# Properties predicted by machine learning for known or invented materials

formula & space group & theory & remark & estimated E$_{g}$ [eV] \\
\hline
SrCaSiO4 & Pnma & ML-hybrid DFT (HSE06) & - & 5.88 \\
Al$_{2}$CuAsSe$_{2}$ & Cmc2$_{1}$ & ML-hybrid DFT (HSE06) & - & 2.03 \\
Tb$_{4}$Rb$_{5}$Si$_{4}$O$_{16}$F & I$\bar{4}$ & ML-hybrid DFT (HSE06) & 4f levels left out & 6.44 \\
AuKH$_{2}$F$_{8}$ & C2/m & ML-hybrid DFT (HSE06) & - & 4.31 \\
N$_{2}$H$_{10}$ThW$_{6}$Se$_{16}$Cl$_{12}$ & P$\bar{1}$ & ML-HSE06+D3 & - & 2.00 \\
VO2(OH)·H2O & Pc & ML-hybrid DFT (HSE06) & - & 3.87 \\
Tl2PdBrCl5 & I4mm & ML-hybrid DFT (HSE06) & - & 1.60 \\
GaCuAgF$_{6}$ & P2$_{1}$/c & ML-hybrid DFT (HSE06) & - & 3.59 \\
Al$_{3}$BaLiN$_{4}$ & Cm & ML-hybrid DFT (HSE06) & - & 3.38 \\
Zr$_{4}$K$_{2}$O$_{9}$ & P2$_{1}$/c & ML-hybrid DFT (HSE06) & - & 5.63 \\
CdPbRb$_{2}$Cl$_{6}$ & Fm$\bar{3}$m & ML-hybrid DFT (HSE06) & - & 3.50 \\
Sc2SnSe & C2/c & ML-hybrid DFT (HSE06) & - & 0.00 \\
Fe$_{3}$BaO$_{9}$ & P2$_{1}$/m & ML-hybrid DFT (HSE06) & - & 0.85 \\
Hg$_{3}$SbSe$_{4}$I & P6$_{3}$mc & ML-hybrid DFT (HSE06) & - & 1.89 \\
TlOBr & P4/nmm & ML-HSE06+D3 & - & 1.50 \\
CuLaBaSe$_{3}$ & Cmcm & ML-DD-r2SCANH with spin-orbit coupling & - & 2.21 \\
Cd$_{4}$Te$_{3}$Se & I$\bar{4}$2m & ML-hybrid DFT (HSE06) & - & 1.46 \\
Na$_{2}$CS$_{3}$ (sodium trithiocarbonate) & P6$_{3}$/mmc & ML-hybrid DFT (HSE06) & - & 2.83 \\
Sc$_{7}$Bi$_{7}$Sr$_{16}$RbIO$_{48}$ & P$\bar{1}$ & ML-hybrid DFT (HSE06) & - & 2.45 \\
Ga$_{6}$Si$_{2}$As$_{2}$Se$_{15}$ & C2/c & ML-hybrid DFT (HSE06) & - & 2.03 \\
K$_{2}$N$_{4}$S$_{3}$ & P6$_{3}$/mmc & ML-hybrid DFT (HSE06) & - & 2.58 \\
CaIn6Te10 & C2 & ML-hybrid DFT (HSE06) & - & 1.72 \\
Bi$_{8}$Ga$_{15}$AuAs$_{8}$ & C2 & ML-hybrid DFT (HSE06) & - & 0.00 \\
Ra4Sr2Ta3Fe3N12 & Pm & ML-hybrid DFT (HSE06) & - & 1.89 \\
MnGeO & Pmn2$_{1}$ & ML-hybrid DFT (HSE06) & - & 0.00 \\
Cu$_{2}$ZnSiS$_{4}$ (copper zinc silicon sulfide) & Pmn2$_{1}$ & ML-DD-RSH-CAM with spin-orbit coupling & - & 3.29 \\
TiGe$_{2}$N$_{4}$ & R$\bar{3}$m & ML-hybrid DFT (HSE06) & - & 2.12 \\
Si$_{9}$H$_{8}$MnO$_{6}$ & P2$_{1}$ & ML-hybrid DFT (HSE06) & - & 3.39 \\
ReUSi & C2/m & ML-hybrid DFT (HSE06) & - & 0.00 \\
Cu$_{3}$Al$_{3}$K$_{2}$Ge$_{3}$Br$_{9}$Cl$_{11}$ & P$\bar{1}$ & ML-hybrid DFT (HSE06) & - & 3.69 \\
InCrK$_{4}$Se$_{6}$ & C2/c & ML-hybrid DFT (HSE06) & - & 0.61 \\
NiCo$_{3}$Ac$_{3}$BaN$_{8}$ & P$\bar{1}$ & ML-hybrid DFT (HSE06) & - & 0.43 \\